Surrogate-model predictions

| Formula | Space group | System | Functional | Remark | Result |
|---|---|---|---|---|---|
| wurtzite BeO | P63mc | interstitial H next to interstitial Ni | estimated HSE06 | shallow levels aren't counted | transition level above valence band (+1/0) 5.23 eV |
| monoclinic HfO2 | P21/c | Nb on Hf's site next to interstitial Be | surrogate HSE06 | - | binding energy (positive if they attract) (Fermi level at mid-gap) -0.3 eV |
| 2H-MoS2 | P63/mmc | Nb on Mo's site next to Y on Mo's site | ML-estimated HSE06 | shallow levels aren't counted | transition level below conduction band (-2/-3) 0.4 eV |
| α-quartz SiO2 | P3221 | Mg on Si's site next to interstitial Cu | ML-HSE06 | shallow levels aren't counted | transition level above valence band (+2/+1) 0.37 eV |
| 3C-silicon carbide | - | Cl-vacancy pair (Cl_C–V_C) | ML-HSE06 | shallow levels aren't counted | transition level above valence band (+4/+3) 0.25 eV |
| α-aluminum oxide | R-3c | pair made of a Se dopant on an O site and a vanadium interstitial defect | surrogate HSE06 | shallow levels aren't counted | transition level above valence band (0/-1) 7.21 eV |
| cubic diamond (carbon) | - | Cl-Ge pair (Cl_C–Ge_C) | ML-HSE06 | shallow levels aren't counted | transition level below conduction band (0/-1) 1.19 eV |
| Ge (germanium) | - | I-P pair (I_Ge–P_Ge) | ML-predicted HSE06 | - | binding energy (positive if they attract) (I_Ge(+1) + P_Ge(+1) → I_Ge–P_Ge(+2)) 0.51 eV |
| MgO (magnesium oxide) | - | Cl-Fe pair (Cl_i–Fe_i) | surrogate HSE06 | shallow levels aren't counted | transition level below conduction band (+4/+3) 5.74 eV |
| rhombohedral perovskite LAO | - | C-Cl pair (C_i–Cl_i) | estimated HSE06 | - | binding energy (positive if they attract) (C_i(+1) + Cl_i(0) → C_i–Cl_i(+1)) 1.01 eV |
| β-silicon nitride | P6_3/m | Be-C pair (Be_Si–C_N) | ML-predicted HSE06 | - | binding energy (positive if they attract) (between neutral defects) 2.25 eV |
| zinc-blende CdTe | F-43m | Sr on Cd's site next to interstitial Ni | ML-predicted HSE06 | - | binding energy (positive if they attract) (Fermi level at the conduction band's bottom) 0.13 eV |
| HfZrO4 (HZO) | Pc | Be-Ca pair (Be_Hf–Ca_Zr), an ordered alloy | estimated HSE06 | - | binding energy (positive if they attract) (Be_Hf(+1) + Ca_Zr(0) → Be_Hf–Ca_Zr(+1)) 1.67 eV |
| GaSb (gallium antimonide) | - | F diffusing interstitially, q = -1 | ML-r2SCAN | - | migration barrier 1.05 eV |
| zincblende zinc sulphide | F-43m | Pt diffusing interstitially, q = +1 | ML-r2SCAN | - | migration barrier 0.44 eV |
| rutile GeO2 | P42/mnm | Ti on Ge's site next to interstitial C | estimated HSE06 | - | binding energy (positive if they attract) (Ti_Ge(0) + C_i(+2) → Ti_Ge–C_i(+2)) 0.4 eV |
| bixbyite scandia | - | Sn-Y pair (Sn_Sc–Y_Sc) | estimated HSE06 | - | binding energy (positive if they attract) (Sn_Sc(-1) + Y_Sc(0) → Sn_Sc–Y_Sc(-1)) 0.11 eV |
| hexagonal lanthana | P-3m1 | Cu-H pair (Cu_i–H_i) | ML-predicted HSE06 | - | binding energy (positive if they attract) (Fermi level at the conduction band's bottom) 0.15 eV |
| cubic yttria | - | Ti-N pair (Ti_Y–N_i) | ML-HSE06 | shallow levels aren't counted | transition level above valence band (+1/0) 2.29 eV |
| Cu2O | Pn-3m | Ga migration by the interstitial mechanism, cuprite, charge +1 | ML-r2SCAN | - | migration barrier 0.58 eV |
| HfSiO4 | I41/amd | Ga on Si's site next to Ta on Si's site | ML-estimated HSE06 | - | binding energy (positive if they attract) (Fermi level at mid-gap) 0.38 eV |
| ZnSe (zinc selenide) | - | K-Na pair (K_i–Na_i) | ML-estimated HSE06 | - | binding energy (positive if they attract) (Fermi level at the conduction band's bottom) -0.2 eV |
| AlN (aluminum nitride) | - | Fe-Sc pair (Fe_Al–Sc_Al) | estimated HSE06 | - | binding energy (positive if they attract) (Fe_Al(-1) + Sc_Al(0) → Fe_Al–Sc_Al(-1)) 0.16 eV |
| sinoite (disilicon dinitride oxide) | - | B-Sn pair (B_Si–Sn_Si) | ML-estimated HSE06 | - | binding energy (positive if they attract) (B_Si(+1) + Sn_Si(0) → B_Si–Sn_Si(+1)) 0.43 eV |
| Si (silicon) | - | Pd-Se pair (Pd_Si–Se_Si) | estimated HSE06 | - | binding energy (positive if they attract) (Fermi level at mid-gap) 1.34 eV |
| Rh (rhodium metal) | - | migration of the Ge_Rh–V_Rh pair | ML-r2SCAN | - | migration barrier 1.53 eV |
| GaN (gallium nitride) | - | Na-Ni pair (Na_i–Ni_i) | ML-HSE06 | - | binding energy (positive if they attract) (Na_i(+1) + Ni_i(0) → Na_i–Ni_i(+1)) 0.18 eV |
| zincblende boron nitride | F-43m | Br diffusing interstitially, q = -1 | ML-predicted r2SCAN | - | migration barrier 2.57 eV |
| rutile (titanium dioxide) | - | Ca-Te pair (Ca_Ti–Te_O) | ML-estimated HSE06 | shallow levels aren't counted | transition level above valence band (0/-2) 1.61 eV |
| CuAu-I ordered InGaAs2 | P-4m2 | La on Ga's site next to S on As's site, an ordered alloy | surrogate HSE06 | - | binding energy (positive if they attract) (Fermi level at mid-gap) 0.32 eV |
| 2H-tungsten disulfide | - | Sc-C pair (Sc_W–C_i) | estimated HSE06 | - | binding energy (positive if they attract) (Fermi level at the valence band's top) 1.87 eV |
| zircon-type ZrSiO4 | I4_1/amd | Ta diffusing interstitially, q = 0 | estimated HSE06 | - | migration barrier 0.66 eV |